# A fitted model's guesses for real and hypothetical materials (not first-principles results)

With ML-r2SCAN, we obtain for MgIn2(PO4)2(OB)2·8H2O (space group P-1) an effective mass of electrons of 0.55 m0.
With ML-r2SCAN+U, we obtain for WLa2O6 (space group P-62c) an effective mass of electrons of 3.4 m0.
With ML-r2SCAN, we obtain for In2SiO4(CN2) (space group P21/c) an effective mass of electrons of 0.53 m0.
With ML-r2SCAN+U, we obtain for BiSiTeO6 (space group C2) an effective mass of electrons of 1.48 m0.